film of Pnma Pt$_{2}$Ge$_{3}$(100) on P4$_{2}$/nmc HfO$_{2}$(100), fit 3 by ML-r²SCAN+rVV10 with HSE06 band edges (remark: this method failed a lab check) => p-type SBH 3.87 eV
Sc$_{2}$Si$_{5}$Bi (space group No. 55) by ML-DFT (r2SCAN) => interband contribution to ε$_{2}$ at 5 eV 9.6